CrGe₂ (P6₂22), Cr and Ge on each other's sites, charge: 0 by ML-r²SCAN => antisite pair formation energy (nearby sites) 2.48 eV
MgCdO2 (Pmmn) by ML-r²SCAN => predicted band-gap energy 1.70 eV
F₆MgS (R3̄) by ML-r²SCAN => bulk modulus 21.9 GPa
SrSn₀.₅Zr₀.₅O₃/barium stannate heterojunction (substrate: Ba₀.₅Sr₀.₅ZrO₃(001)) by an ML model of a dielectric-dependent hybrid + spin-orbit coupling (remark: this method failed a lab check) => valence band discontinuity ΔE_v (positive if higher in the first layer) -0.13 eV
zirconia with a largely disordered LaLu metal gate, with 4.5 O/nm² at the interface by ML-r²SCAN (remark: a learned potential made the glass; this method failed a lab check) => WF_eff 3.46 eV
Hf(0001) on TiO2(001) (anatase structure) by ML-r2SCAN+rVV10 with HSE06 band edges => Schottky barrier to the conduction band -0.02 eV
KO₂Y (R3̄m), 300 K by ML-r²SCAN => isotopically pure lattice thermal conductivity 9.3 W/(m·K)
Cs2Zr6BBr17 (I4/m) by ML-r2SCAN+rVV10 => CBM effective mass 5.3 mₑ
SSeSi (P2₁/c), N_S by ML-r2SCAN+rVV10 with HSE06 band edges (remark: further charges may be stable) => (-/0) CTL above the VBM 1.06 eV
FeNbO₄ (Pbcn), W_Nb, optimal growth conditions for forming the defect by ML-r2SCAN with HSE06 band edges (remark: further charges may be stable) => ΔH_f (E_F = E_VBM + E_g/2) -1.04 eV
Ca₂Ir₃P₂PtSi₂ (C2/m) by ML-HSE06 => predicted band-gap energy 0.00 eV
CaZn2As2 (P-3m1), Al on Zn's site by an ML model of the study of a defect (r2SCAN, against HSE06's band edges) (remark: further charges may be stable) => formation energy of the defect with the Fermi level at mid-gap, under growth conditions that favour it 0.44 eV
a-Ge₁₄As₅₇Se₂₉ (at.%) by ML-r2SCAN+rVV10 (remark: a learned potential made the glass) => elastic modulus (E) 23.9 GPa
CaSe (Fm3̄m), (110) face, from the bulk band edges by ML-HSE06 => IP 5.26 eV
CNb₂Sn (P6₃/mmc), (101̄0) face by ML-r²SCAN => WF 3.82 eV
HfTi3O8 (P21) by ML-r²SCAN => CBM effective mass 4.3 mₑ